ML estimates for materials that may not exist:

ML-r2SCAN meta-GGA run on SrOsZn3 (C2/m) finished: Im ε_inter at ħω = 1.5 eV = 17.2